Surrogate-model predictions

TlSbTe2 (0001)/BaAu2O4 (110) by surrogate r2SCAN+rVV10 -> ideal work of separation (W_sep) 0.9 J/m^2
YRh2 (110)/YMg (100) by surrogate r2SCAN+rVV10 -> ideal work of separation (W_sep) 3.8 J/m^2
Fm-3m Cs2PtCl6(110) on Fm-3m Li2S(110) by surrogate r2SCAN+rVV10 -> ideal work of separation (W_sep) 0.2 J/m^2
ScPt (110)/Ti3O (0001) by surrogate r2SCAN+rVV10 -> ideal work of separation (W_sep) 3.4 J/m^2
Pb2OClF (010)/NdScO3 (101) by surrogate r2SCAN+rVV10 -> ideal work of separation (W_sep) 0.9 J/m^2
MgB7 (011)/PbSe (110) by surrogate r2SCAN+rVV10 -> ideal work of separation (W_sep) 1.4 J/m^2
Hf (0001)/NiSi2 (110) by surrogate r2SCAN+rVV10 -> ideal work of separation (W_sep) 3.8 J/m^2
WP2 (010)/ZnGeN2 (010) by surrogate r2SCAN+rVV10 (remark: this method failed a lab check: work of separation) -> ideal work of separation (W_sep) 1.6 J/m^2
RuAl (110)/RuAl2 (001) by surrogate r2SCAN+rVV10 (remark: this method failed a lab check: work of separation) -> ideal work of separation (W_sep) 4.3 J/m^2
CuAu (110)/YZn (100) by surrogate r2SCAN+rVV10 -> ideal work of separation (W_sep) 3.2 J/m^2
NbGa3 (101)/GaAsO4 (01-12) by surrogate r2SCAN+rVV10 (remark: this method failed a lab check: work of separation) -> ideal work of separation (W_sep) 1.6 J/m^2
In (001)/CdSnP2 (110) by surrogate r2SCAN+rVV10 (remark: this method failed a lab check: work of separation) -> ideal work of separation (W_sep) 0.9 J/m^2
NdSe (100)/CaCN2 (11-20) by surrogate r2SCAN+rVV10 (remark: this method failed a lab check: work of separation) -> ideal work of separation (W_sep) 0.8 J/m^2
NbP (101)/PrHg (100) by surrogate r2SCAN+rVV10 -> ideal work of separation (W_sep) 3.2 J/m^2
LaSF (101)/SrTiO3 (100) by surrogate r2SCAN+rVV10 -> ideal work of separation (W_sep) 1 J/m^2
Zr3O (0001)/YGa2 (0001) by surrogate r2SCAN+rVV10 -> ideal work of separation (W_sep) 3.3 J/m^2
Fe (110)/Nb3Si2 (110) by surrogate r2SCAN+rVV10 -> ideal work of separation (W_sep) 4.4 J/m^2
Ga (001)/K (111) by surrogate r2SCAN+rVV10 -> ideal work of separation (W_sep) 1.2 J/m^2
cubic SrZrO3 (100)/InAs (100) by surrogate r2SCAN+rVV10 -> ideal work of separation (W_sep) 1.2 J/m^2
Pt2Si (101)/FeSe2 (010) by surrogate r2SCAN+rVV10 (remark: this method failed a lab check: work of separation) -> ideal work of separation (W_sep) 1.4 J/m^2
ThP (100)/PdAs2 (100) by surrogate r2SCAN+rVV10 -> ideal work of separation (W_sep) 1.8 J/m^2
BaHfN2 (001)/AgInO2 (01-12) by surrogate r2SCAN+rVV10 -> ideal work of separation (W_sep) 1 J/m^2
RuAl(110) on TaN(10−11) (ε-TaN structure) by surrogate r2SCAN+rVV10 (remark: this method has passed no lab check, and failed one on pairs that react) -> separation work 3.6 J/m^2
F-43m BAs(111)B on P63mc InN(0001)A by surrogate r2SCAN+rVV10 -> ideal work of separation (W_sep) 4.1 J/m^2